Surrogate-model predictions

We ran surrogate r²SCAN+rVV10 on Dy (10-11) (P6_3/mmc) deposited on HfSe2 (0001) (P-3m1) (remark: this method failed a lab check: work of separation) and found that its ideal work of separation is 1.8 J/m2.
We ran surrogate r²SCAN+rVV10 on CrO2 (101) (P4_2/mnm) deposited on ZrO2 (100) (P4_2/nmc) (remark: this method failed a lab check: work of separation) and found that its ideal work of separation is 1.9 J/m2.
We ran surrogate r²SCAN+rVV10 on Cu3Al (001) (Pmmn) deposited on GaN (10-10) (P6_3mc) (remark: this method failed a lab check: work of separation) and found that its ideal work of separation is 2.2 J/m2.
We ran surrogate r²SCAN+rVV10 on W2C (101) (Pbcn) deposited on Mo3Ga (111) (Pm-3n) and found that its ideal work of separation is 5.3 J/m2.
When Fd-3m Si(111) on F-43m InSb(110) is calculated with surrogate r²SCAN+rVV10, the ideal work of separation is 1.7 J/m2.
We ran surrogate r²SCAN+rVV10 on Ru (10-10) (P6_3/mmc) deposited on NbB2 (10-11) (P6/mmm) and found that its ideal work of separation is 4.9 J/m2.
We ran surrogate r²SCAN+rVV10 on P-3m1 Co2AlSi2(11-20) on P-62m Pt2Ge(10-10) and found that its ideal work of separation is 3.5 J/m2.
We ran surrogate r²SCAN+rVV10 on CoGa3 (001) (P4_2/mnm) deposited on PdAs2 (100) (Pa-3) and found that its ideal work of separation is 2.4 J/m2.
When ZrSi2 (010) (Cmcm) deposited on SiC (110) (F-43m) is calculated with surrogate r²SCAN+rVV10 (remark: this method failed a lab check: work of separation), the ideal work of separation is 2.9 J/m2.
We ran surrogate r²SCAN+rVV10 on BaWO4 (001) (I4_1/a) deposited on Ba2NF (10-14) (R-3m) and found that its ideal work of separation is 0.7 J/m2.
When PbS (100) (Fm-3m) deposited on CuI (100) (F-43m) is calculated with surrogate r²SCAN+rVV10, the ideal work of separation is 0.5 J/m2.
When I4/mcm Hf2Ge(101) on I4/mmm MoSi2(001) is calculated with surrogate r²SCAN+rVV10, the ideal work of separation is 3.4 J/m2.